Machine-learning estimates, not calculations

beta-Ga2O3, Li_Ga-Ga_i pair
functional: ML-estimated HSE06
equilibrium binding energy at the conduction band's bottom: 2.92 eV

θ-Al2O3 in C2/m, O vacancy beside a Zn atom occupying an Al site
functional: ML-estimated HSE06
association energy for Zn_Al(-1) + v_O(0) → Zn_Al–v_O(-1): 1.11 eV

4H-SiC, O interstitial beside Ca substituting for C
functional: estimated HSE06
fixed-charge binding energy (q = +2): 2.09 eV

α-GaN, nearest-neighbor pair of a vacancy on the gallium site and substitutional strontium on the gallium sublattice
functional: ML-estimated HSE06
neutral complex dissociation energy: 2.37 eV

diamond-cubic Ge, Te occupying one Ge site and the Li_i defect on neighbouring sites
functional: surrogate HSE06
energy released by the reaction Te_Ge(+2) + Li_i(+1) + 2 e⁻ → Te_Ge–Li_i(+1): 0.06 eV

monoclinic HfO2, B replacing a Hf atom paired with Mg replacing a Hf atom
functional: estimated HSE06
defect-pair binding energy for B_Hf(-1) + Mg_Hf(-2) → B_Hf–Mg_Hf(-3): 0.04 eV